At the ML-r2SCAN meta-GGA level, a (110)-oriented surface of BeB$_{10}$C$_{4}$ in C2 (from the bulk band edges) shows an ionisation energy of 5.31 eV.
At the ML-r2SCAN+rVV10 level, the (100) surface of In2S5 in I4/m (from the bulk band edges) shows an ionisation energy of 6.55 eV.
At the ML-HSE06 hybrid DFT level, a (010)-oriented surface of CoScZrO$_{5}$ in Cc (from the bulk band edges) shows an ionisation energy of 7.50 eV.
According to ML-HSE06 hybrid DFT, the (11-20) surface of WMoS4 in P-3m1 (from the bulk band edges) has an ionisation energy of 5.35 eV.
At the ML-r2SCAN meta-GGA level, the (111) surface of CoScO3 in Ibca (from the bulk band edges) shows an ionisation energy of 5.96 eV.
At the ML-HSE06 hybrid DFT level, a (131)-oriented surface of bismuth trisulfide (Bi$_{2}$S$_{3}$) in C2/m (from the bulk band edges) shows an ionisation energy of 5.82 eV.
At the ML-HSE06 hybrid DFT level, a (001)-oriented surface of C$_{12}$H$_{14}$O$_{16}$Mg$_{3}$ in P$\bar{1}$ (from the bulk band edges) shows an ionisation energy of 7.21 eV.
According to ML-HSE06 hybrid DFT, a (001)-oriented surface of MgSb$_{4}$Si$_{3}$O$_{13}$ in P1 (from the bulk band edges) has an ionisation energy of 6.23 eV.
According to ML-HSE06 hybrid DFT, the (100) surface of RbCrO3Br in P21/c (from the bulk band edges) has an ionisation energy of 7.96 eV.
At the ML-r2SCAN+U level, a (20$\bar{1}$)-oriented surface of Li$_{5}$Fe$_{7}$O$_{12}$ in P2/m (from the bulk band edges) shows an ionisation energy of 4.33 eV.
At the ML-HSE06 hybrid DFT level, a (100)-oriented surface of Cs$_{6}$Au$_{2}$I$_{3}$Br in C2/m (from the bulk band edges) shows an ionisation energy of 5.17 eV.
At the ML-r2SCAN meta-GGA level, a (001)-oriented surface of Lu$_{2}$WO$_{6}$ in Imm2 (from the bulk band edges) shows an ionisation energy of 8.21 eV.
According to ML-r2SCAN+rVV10, a (001) slab of HgK2SnTe4 in I-42m (from the bulk band edges) has an ionisation energy of 4.46 eV.
According to ML-r2SCAN meta-GGA, the (110) surface of MoNBr2 in Ama2 (from the bulk band edges) has an ionisation energy of 6.31 eV.
According to ML-r2SCAN+rVV10, a (001)-oriented surface of rhenium(IV) bromide (ReBr$_{4}$) in P2/c (from the bulk band edges) has an ionisation energy of 6.44 eV.
According to ML-r2SCAN meta-GGA, a (10$\bar{1}$0)-oriented surface of Tl$_{2}$Cu$_{2}$ in P$\bar{6}$2m (from the bulk band edges) has an ionisation energy of 4.03 eV.